# Learned estimates of DFT results for real and hypothetical materials (not first-principles results)

When KNa2PS4 (I-42m) is calculated with ML-DFT-r2SCAN, the static ε<sub>r</sub> is 7. We ran ML-r2SCAN with HSE06 band edges on O<sub>i</sub> in Ba<sub>6</sub>PdO<sub>8</sub> (Fm-3m) (remark: further charges may be stable) and found that its (0/-1) defect level above the top of the valence band is 1.4 eV. When F-43m CdS(110)/Pnma LaCrO3(100) is calculated with ML-r2SCAN+rVV10 (remark: this method failed a lab check), the W<sub>sep</sub> is 1.1 J/m². We ran ML-DFT-r2SCAN on amorphous Ti72As28 oxide (remark: a learned potential made the glass) and found that its formation energy E<sub>f</sub> is -2.5 eV per atom. When interstitial zinc diffusion in ordered ZnSe<sub>0.875</sub>Te<sub>0.125</sub> (F-43m) (ion charge: 2, path: the easiest) is calculated with ML-r2SCAN on a learned potential's paths, the migration barrier E<sub>m</sub> is 0.6 eV. We ran ML-r2SCAN with HSE06's shift on glassy Si<sub>33</sub>B<sub>4.9</sub>O<sub>39.1</sub>N<sub>22.9</sub> (remark: a learned potential made the glass; this method failed a lab check) and found that its predicted optical band gap E<sub>g</sub> from the Tauc plot is 5.3 eV. When Mg<sub>3</sub>P<sub>2</sub>RuSe<sub>2</sub>O<sub>13</sub> (P2<sub>1</sub>) is calculated with ML-DFT-r2SCAN, the hole effective mass is 16 m0. When Tl<sub>2</sub>ZrS<sub>3</sub> (P2<sub>1</sub>/m) is calculated with ML-r2SCAN+rVV10, the conduction-band effective mass is 1.0 m0. When Pb(111) on Co-ended CoSi(111) (FeSi structure) is calculated with ML-r2SCAN+rVV10 (remark: this method failed a lab check), the W<sub>sep</sub> is 1.7 J/m². We ran ML-DFT-r2SCAN on K<sub>2</sub>NaIrH<sub>6</sub> (Fm-3m) and found that its hole effective mass is 27 m0. When a ScZn<sub>2</sub>Ga(112) slab (Cmc2<sub>1</sub>) is calculated with ML-DFT-r2SCAN, the work function φ is 4.1 eV. When marcasite-type NiN<sub>2</sub> is calculated with ML-DFT-HSE06, the predicted electronic band gap is 0.0 eV. When GaAs0.5625P0.4375/GaAs0.1875P0.4375Sb0.375 on Al0.5Ga0.5P(001) is calculated with ML-HSE06+SOC (remark: this method failed a lab check), the conduction band lineup (GaAs<sub>0.1875</sub>P<sub>0.4375</sub>Sb<sub>0.375</sub> measured from GaAs<sub>0.5625</sub>P<sub>0.4375</sub>) is -0.2 eV. We ran ML-DFT-r2SCAN on Nd<sub>4</sub>Y<sub>6</sub>Ni<sub>5</sub>Ag (R-3m) and found that its bulk modulus B<sub>0</sub> is 56 GPa. We ran an ML model of a dielectric-dependent hybrid+SOC on a LaGa<sub>0.75</sub>Sc<sub>0.25</sub>O<sub>3</sub>/La<sub>0.5</sub>Bi<sub>0.5</sub>InO<sub>3</sub> heterostructure, coherently strained to (001)-oriented LaGaO<sub>3</sub> (remark: this method failed a lab check) and found that its conduction band lineup (La<sub>0.5</sub>Bi<sub>0.5</sub>InO<sub>3</sub> measured from LaGa<sub>0.75</sub>Sc<sub>0.25</sub>O<sub>3</sub>) is -1.6 eV. We ran ML-RPBE on a Li<sub>3</sub>Ge<sub>4</sub>Ru<sub>4</sub>Rh(102) slab (P4/nmm) and found that its adsorption energy of atomic oxygen at the GGA-RPBE level is -0.5 eV. We ran ML-r2SCAN+U on a Sr<sub>2</sub>FeTaO<sub>6</sub>(10-1) slab (P2<sub>1</sub>/c) (from the bulk band edges) and found that its ionisation energy is 6.5 eV. We ran ML-DFT-r2SCAN on GaSnNbO<sub>6</sub> (I-4) (temperature: 300) and found that its Tr(κ<sub>L</sub>)/3 of the isotopically pure material at 300 K (BTE, r2SCAN functional) is 10 W/(m K). We ran ML-DFT-r2SCAN on dilute-limit Ga incorporation in Cr (Im-3m) and found that its heat of solution with respect to the pure elemental solute is -0.2 eV. When monolayer PbI2 on Os(0001) is calculated with ML-r2SCAN+rVV10, the unrelaxed work of adhesion is 0.6 J/m². We ran ML-DFT-r2SCAN on Mn8Ga7Si (P4/mmm) (remark: without LO-TO splitting) and found that its highest phonon wavenumber at q = 0 (without LO–TO splitting) is 292 cm-1. We ran ML-r2SCAN with HSE06 band edges on V<sub>P</sub> in B<sub>4</sub>As<sub>3</sub>P (I-42m) (remark: further charges may be stable) and found that its (0/-1) defect level above the top of the valence band is 1.1 eV. When Np<sub>3</sub>Nb<sub>3</sub>Mo<sub>2</sub>O<sub>16</sub> (Amm2) is calculated with ML-r2SCAN+U (remark: without LO-TO splitting), the highest phonon wavenumber at q = 0 (without LO–TO splitting) is 796 cm-1. When the (0001) surface of NbVN (P3m1) is calculated with ML-DFT-r2SCAN, the surface energy per unit area is 2.7 J/m². We ran ML-r2SCAN+rVV10 on Cu(001) on Ta3N5(011) (pseudobrookite structure) (remark: this method failed a lab check) and found that its W<sub>sep</sub> is 1.6 J/m². We ran ML-r2SCAN+rVV10 on a KCaPd<sub>6</sub>B<sub>2</sub>(10-11) slab (P6/mmm) and found that its work function φ is 3.3 eV. We ran ML-r2SCAN with HSE06's shift on glassy Zr<sub>21.7</sub>B<sub>17.8</sub>O<sub>41.1</sub>N<sub>19.4</sub> (remark: a learned potential made the glass; this method failed a lab check) and found that its predicted optical band gap E<sub>g</sub> from the Tauc plot is 3.7 eV. We ran ML-r2SCAN, quasi-harmonic to first order on CeNi<sub>2</sub> (P6/mmm) and found that its α<sub>V</sub>/3 at 300 K (r2SCAN) is 10 ppm/K. When cubic LaP (100) with a cubic ZnS (110) overlayer is calculated with ML-r2SCAN+rVV10 with HSE06 band edges, the valence band lineup (ZnS measured from LaP) is -1.5 eV. We ran ML-DFT-r2SCAN on the YH<sub>2</sub>/CdSe (000-1) interface and found that its interfacial energy σ is -1.4 J/m². We ran ML-DFT-r2SCAN on MgTiF<sub>6</sub> (Fm-3m) and found that its static ε<sub>r</sub> is 6.1. We ran ML-DFT-r2SCAN on Zn<sub>2</sub>VN<sub>3</sub> (Cmc2<sub>1</sub>) and found that its electronic dielectric constant is 8.